Properties predicted by machine learning:

In7B3P2O12 in I4/mmm was studied in ML-r2SCAN, where its electron density-of-states effective mass equals 0.39 m0.
Sr9Zn8Ag4Ir6 in Pm was studied in ML-r2SCAN, where its unscreened free-electron (Drude) plasma energy equals 2.53 eV.